# Machine-learning estimates for materials that may not exist

At the ML-r2SCAN level, monoclinic Au6Ni5 [C2/c, monoclinic] shows a predicted energy gap of 0.00 eV.
At the ML-r2SCAN level, a (12-32)-oriented surface of rhombohedral ScCu17Ag [R3m, rhombohedral] shows a surface energy σ of 1.60 J/m^2.
At the ML-r2SCAN+rVV10 level, α-B6O (01-12) grown on cubic gallium arsenide (110) (remark: this method failed a lab check) shows an interfacial work of separation of 2.00 J/m^2.
According to ML-r2SCAN+rVV10, amorphous 78HfO2·22Li2O (remark: a learned potential made the glass) has a ρ of 7.89 g/cc.
At the ML-r2SCAN with hybrid band edges level, the a-GaTmO3–4H-SiC interface (remark: a learned potential made the glass; this method failed a lab check; 4f levels left out) shows a barrier height for electrons going from 4H-SiC to GaTmO3 of -0.28 eV.
According to ML-r2SCAN+rVV10, 4H-type silicon carbide (11−20) with a cobalt aluminide (110) overlayer (remark: this method failed a lab check) has an interfacial work of separation of 3.00 J/m^2.
According to ML-r2SCAN, tetragonal Fe7Ta5 [P4/mmm, tetragonal] has a predicted energy gap of 0.00 eV.
At the ML-HSE06 level, the Sb_Sn defect in tetragonal Cu2MgSnTe4 [I-42m, tetragonal] (remark: further charges may be stable) shows a (0/-1) level relative to the valence band maximum of 0.86 eV.
At the ML-HSE06 level, triclinic Ag16Y8BiO4(PO4)7 [P1, triclinic] shows a predicted energy gap of 1.18 eV.
According to ML-r2SCAN, trigonal Zr2Ni6Al [P-3m1, trigonal] has a plasma frequency of 3.52 eV.
According to ML-r2SCAN+rVV10, Sc5Sb4Pt3S3 [I4/mmm] has a shear modulus μ of 42.9 GPa.
At the ML-r2SCAN and r2SCAN+rVV10 level, LiCl [Pm-3m] shows a static dielectric constant of 21.4.